Predictions of a model fitted to DFT for real and hypothetical materials (not simulated directly):

- amorphous SiO2/HfO2 with an oxide layer of Yb: ML-r2SCAN meta-GGA (remark: a learned potential made the glass; this method failed a lab check; the HfO2 is largely crystalline) shift in threshold voltage -0.253 V
- amorphous SiO₂/HfO₂ stack with an oxide layer whose cations are 75% lanthanum and 25% calcium: ML-r2SCAN meta-GGA (remark: a learned potential made the glass; this method failed a lab check; the HfO2 is largely crystalline) shift in threshold voltage -0.736 V
- SiO₂/HfO₂ (amorphous, dipole layer: Ce oxide, cation dose: 10.9×10¹⁴/cm²): ML-r2SCAN meta-GGA (remark: a learned potential made the glass; this method failed a lab check; the HfO2 is largely crystalline) shift in threshold voltage -0.486 V
- amorphous SiO₂/HfO₂ stack with an oxide layer whose cations are 75% calcium and 25% lutetium: ML-r2SCAN meta-GGA (remark: a learned potential made the glass; this method failed a lab check; the HfO2 is largely crystalline) shift in threshold voltage -0.737 V
- amorphous SiO₂/HfO₂ stack with an oxide layer whose cations are 50% germanium and 50% sodium: ML-r2SCAN meta-GGA (remark: a learned potential made the glass; this method failed a lab check; the HfO2 is largely crystalline) shift in threshold voltage -0.867 V
- amorphous SiO2/HfO2 with an oxide layer of 75% Ce and 25% V: ML-r2SCAN meta-GGA (remark: a learned potential made the glass; this method failed a lab check; the HfO2 is largely crystalline) shift in threshold voltage -0.469 V
- amorphous SiO₂/HfO₂ stack with an oxide layer whose cations are 50% strontium and 50% vanadium: ML-r2SCAN meta-GGA (remark: a learned potential made the glass; this method failed a lab check; the HfO2 is largely crystalline) shift in threshold voltage -0.622 V
- amorphous SiO₂/HfO₂ stack with an oxide layer whose cations are 75% boron and 25% praseodymium: ML-r2SCAN meta-GGA (remark: a learned potential made the glass; this method failed a lab check; the HfO2 is largely crystalline) shift in threshold voltage -0.330 V
- stack with Ga oxide between amorphous SiO₂ and amorphous HfO₂: ML-r2SCAN meta-GGA (remark: a learned potential made the glass; this method failed a lab check; the HfO2 is largely crystalline) shift in threshold voltage 0.134 V
- SiO₂/HfO₂ (amorphous, dipole layer: Po oxide, cation dose: 3.6×10¹⁴/cm²): ML-r2SCAN meta-GGA (remark: a learned potential made the glass; this method failed a lab check; the HfO2 is largely crystalline) shift in threshold voltage -0.844 V
- amorphous SiO2/HfO2 with an oxide layer of 50% Mo and 50% Pr: ML-r2SCAN meta-GGA (remark: a learned potential made the glass; this method failed a lab check; the HfO2 is largely crystalline) shift in threshold voltage -0.401 V
- stack with Y oxide between amorphous SiO₂ and amorphous HfO₂: ML-r2SCAN meta-GGA (remark: a learned potential made the glass; this method failed a lab check; the HfO2 is largely crystalline) shift in threshold voltage -0.389 V
- amorphous SiO₂/HfO₂ stack with an oxide layer whose cations are 50% barium and 50% ytterbium: ML-r2SCAN meta-GGA (remark: a learned potential made the glass; this method failed a lab check; the HfO2 is largely crystalline) shift in threshold voltage -0.917 V
- amorphous SiO₂/HfO₂ stack with an oxide layer whose cations are 75% gallium and 25% cobalt: ML-r2SCAN meta-GGA (remark: a learned potential made the glass; this method failed a lab check; the HfO2 is largely crystalline) shift in threshold voltage 0.071 V
- amorphous SiO2/HfO2 with an oxide layer of 50% Nd and 50% Ta, at 10.9×10¹⁴ cations/cm²: ML-r2SCAN meta-GGA (remark: a learned potential made the glass; this method failed a lab check; the HfO2 is largely crystalline) shift in threshold voltage -0.300 V
- amorphous SiO2/HfO2 with an oxide layer of 75% Y and 25% Pb: ML-r2SCAN meta-GGA (remark: a learned potential made the glass; this method failed a lab check; the HfO2 is largely crystalline) shift in threshold voltage -0.564 V